Approximate values: calculated results with some random noise added.

Property: migration barrier within the (1 0 0) plane; system: silicon hopping between interstitial positions in monoclinic HfO2 (P21/c, q=+4); approximate hybrid DFT (HSE06) value: 2.8 eV.
Checked the approximate hybrid DFT (HSE06) 3D migration energy barrier Em for B migration by the interstitial mechanism in GaAs (F-43m, zinc-blende, charge +1) and got 0.66 eV.
Here the 3D migration energy barrier Em for Ru migration by the interstitial mechanism in GaAs (F-43m, zinc-blende, charge +2) (remark: At the highest saddle the closed shell isn't the lowest electronic state; If the spin changes on the way, to 2 unpaired electrons, the barrier in r2SCAN in the smaller cell could be as low as 1.29 eV; If the spin changes on the way, to 4 unpaired electrons, the barrier in r2SCAN in the smaller cell could be as low as 1.36 eV) is given by approximate DFT (r2SCAN) as about 1.41 eV.
The value we adopt for the approximate hybrid DFT (HSE06) migration barrier within the (0 0 1) plane of B migration by the interstitial mechanism in MoS2 (P63/mmc, bulk 2H, charge -1) is about 1.4 eV.
The approximate hybrid DFT (HSE06) result for the 3D migration energy barrier Em of vanadium migration by the interstitial mechanism in SiGe (F-43m, ordered zinc-blende, charge +2, unpaired electrons: 3) is about 1.5 eV.
The short answer is that the approximate hybrid DFT (HSE06) migration barrier height along [0 0 1] for the fluorine–vacancy pair moving on the oxygen sublattice in rutile GeO2 (P42/mnm, q=+3) (remark: The guest and the vacancy have formal charges of one sign, so they may repel, and be kept together only by the definition) is about 1.93 eV.
For a system consisting of the scandium–vacancy pair moving on the aluminum sublattice in corundum Al2O3 (R-3c, q=-3), the approximate hybrid DFT (HSE06) 3D migration energy barrier Em is 2.12 eV.
If approximate hybrid DFT (HSE06) is used for indium hopping between interstitial positions in AlN (q=+1) (remark: r2SCAN's barrier changed by +0.47 eV from the smaller supercell to the larger, so it may not be converged in the cell's size), the resulting migration barrier within the (0 0 1) plane is about 1.09 eV.
